Estimated by a model fitted to DFT

tetragonal Si₃Ge (112) [diamond structure (110)] grown on orthorhombic Ca₃SiO (100) / ML-predicted r2SCAN+rVV10 / work of separation: 1.71 J/m²
trigonal Ge₂As₂Te₅ (0001) grown on orthorhombic Ag₅SbS₄ (110) / ML-predicted r2SCAN+rVV10 / work of separation: 0.3 J/m²
monoclinic MoO₂ (101̄) grown on tetragonal Sr₄As₂O (101) / ML-predicted r2SCAN+rVV10 (remark: this method failed a lab check: work of separation) / work of separation: 1.14 J/m²
tetragonal Ta₂Ni (101) grown on orthorhombic ScGe (001) / ML-predicted r2SCAN+rVV10 / work of separation: 3.4 J/m²